Surrogate-model predictions

surrogate r2SCAN+rVV10 gives Im-3m Nb (110) on top of Ia-3 La2O3 (110) (remark: this method failed a lab check: work of separation) a work of separation W_sep of 1.37 J/m².
surrogate r2SCAN+rVV10 gives Fm-3m Pt (110) on top of P213 RhSi (110) a work of separation W_sep of 4.33 J/m².
surrogate r2SCAN+rVV10 gives Fm-3m Co2MnAl (100) on top of Pm-3m ScPd3 (111) a work of separation W_sep of 3.77 J/m².
surrogate r2SCAN+rVV10 gives Cmcm CaAg (010) on top of I41md NbP (103) a work of separation W_sep of 1.72 J/m².
surrogate r2SCAN+rVV10 predicts that R-3c TeO3 (0001) on top of R-3c AlF3 (0001) has a work of separation W_sep of 1.62 J/m².
surrogate r2SCAN+rVV10 predicts that P21/c MoO2 (100) on top of Pm-3m NbRh3 (110) has a work of separation W_sep of 2.36 J/m².
surrogate r2SCAN+rVV10 gives Pnma Cr3C2 (001) on top of Pm-3m TiIr3 (110) a work of separation W_sep of 5.48 J/m².
surrogate r2SCAN+rVV10 gives Pmmn RuB2 (100) on top of F-43m CdTe (111)A (remark: this method failed a lab check: work of separation) a work of separation W_sep of 1.18 J/m².
surrogate r2SCAN+rVV10 gives Pt3Sn (111) bonded to Zr-terminated ZrB2 (0001) (aluminium diboride type) (remark: this method has passed no lab check, and failed one on pairs that react) a work of separation W_sep of 4.86 J/m².
surrogate r2SCAN+rVV10 predicts that Fd-3m LuIr2 (111) on top of P4/mbm RbAlF4 (100) (remark: this method failed a lab check: work of separation) has a work of separation W_sep of 0.94 J/m².
surrogate r2SCAN+rVV10 predicts that P21/m TaS3 (10-2) on top of I41md TaAs (001) has a work of separation W_sep of 2.56 J/m².
surrogate r2SCAN+rVV10 gives Cmc21 WP2 (010) on top of Pm-3m MgPd (110) a work of separation W_sep of 1.9 J/m².
surrogate r2SCAN+rVV10 predicts that F-43m VFeSb (110) on top of Pm-3m KMgF3 (100) has a work of separation W_sep of 0.54 J/m².
surrogate r2SCAN+rVV10 gives P-6m2 WC(10-10) on Pm-3m LaZn(110) a work of separation W_sep of 3.36 J/m².
surrogate r2SCAN+rVV10 gives Pm-3m CsCl (110) on top of I4/m Ba2CaWO6 (110) a work of separation W_sep of 0.54 J/m².
surrogate r2SCAN+rVV10 gives R-3m PtCoO2 (01-12) on top of Pm-3m LaPd3 (111) a work of separation W_sep of 2.19 J/m².